Surrogate-model predictions

Cu(111) on Ta-ended Ta2N(10−11) (ε-Fe2N structure) by surrogate r2SCAN+rVV10 (remark: this method has passed no lab check, and failed one on pairs that react) => work of separation 3.89 J/m²
Pm-3m VRh3(100) grown on I4/mmm Sr3Ti2O7(001) by surrogate r2SCAN+rVV10 (remark: this method failed a lab check: work of separation) => work of separation 2.05 J/m²
Pm-3m CsHgF3(110) grown on I-42m Cu2CdSnTe4(101) by surrogate r2SCAN+rVV10 => work of separation 0.9 J/m²
Pm-3m TmAu(111) grown on Fm-3m Pb(100) by surrogate r2SCAN+rVV10 => work of separation 1.78 J/m²
R-3m PdCoO2(01-15) on P4132 Nb3Al2C(100) by surrogate r2SCAN+rVV10 => work of separation 3.95 J/m²
Pm-3m TiRe(110) grown on F-43m GaP(110) by surrogate r2SCAN+rVV10 (remark: this method failed a lab check: work of separation) => work of separation 3.39 J/m²
P4/nmm PaAs2(001) on P3121 Te(10-10) by surrogate r2SCAN+rVV10 (remark: this method failed a lab check: work of separation) => work of separation 0.59 J/m²
P6/mmm YCu5(0001) grown on Fm-3m SnF3(100) by surrogate r2SCAN+rVV10 (remark: this method failed a lab check: work of separation) => work of separation 1.55 J/m²
P-31m Ta2N(11-2-1) grown on P6/mmm SrPd5(10-10) by surrogate r2SCAN+rVV10 => work of separation 4.37 J/m²
I4/m Zr5Te4(110) grown on P-3m1 SrMg2Bi2(10-11) by surrogate r2SCAN+rVV10 (remark: this method failed a lab check: work of separation) => work of separation 0.65 J/m²
P6_3/mmc V2AlC(0001) grown on Pnma IrGe(001) by surrogate r2SCAN+rVV10 => work of separation 4.31 J/m²
Fd-3m ZrMo2(110) grown on Pnma CaTiO3(100) by surrogate r2SCAN+rVV10 (remark: this method failed a lab check: work of separation) => work of separation 2.86 J/m²
Fm-3m Al(110) grown on C2/c SrGa4O7(110) by surrogate r2SCAN+rVV10 (remark: this method failed a lab check: work of separation) => work of separation 1.92 J/m²
P21/m MoTe2(001) on Fm-3m HfO2(111) by surrogate r2SCAN+rVV10 (remark: this method failed a lab check: work of separation) => work of separation 0.42 J/m²
Pnma Co2Si(100) on Cmmm Nb5B6(010) by surrogate r2SCAN+rVV10 => work of separation 5.95 J/m²
P4/mmm MnIr(110) grown on Immm RbO(001) by surrogate r2SCAN+rVV10 (remark: this method failed a lab check: work of separation) => work of separation 0.42 J/m²
Pm-3n Nb3Ge(100) grown on Cmcm HfSi2(001) by surrogate r2SCAN+rVV10 => work of separation 3.96 J/m²
R-3m Ti8C5(01-12) grown on P4/mmm NbIr(110) by surrogate r2SCAN+rVV10 => work of separation 4.25 J/m²
Ba(110) on YOF(0001) by surrogate r2SCAN+rVV10 (remark: this method failed a lab check: a work of adhesion's change between two substrates) => work of separation 0.53 J/m²
Pnma IrGe(001) grown on Fm-3m PbS(111) by surrogate r2SCAN+rVV10 (remark: this method failed a lab check: work of separation) => work of separation 0.86 J/m²
Cu3Au(111) on LaGaO3(100) (orthorhombic perovskite structure) by surrogate r2SCAN+rVV10 (remark: this method failed a lab check: a work of adhesion's change between two substrates) => work of separation 1.13 J/m²
P6_3/mmc Ti(0001) grown on R-3c InF3(01-12) by surrogate r2SCAN+rVV10 (remark: this method failed a lab check: work of separation) => work of separation 4.39 J/m²
Pb(001) on PbF2(110) by surrogate r2SCAN+rVV10 (remark: this method failed a lab check: a work of adhesion's change between two substrates) => work of separation 0.33 J/m²
Pa-3 MgTe2(110) on Pm-3m BaSnO3(110) by surrogate r2SCAN+rVV10 => work of separation 1.07 J/m²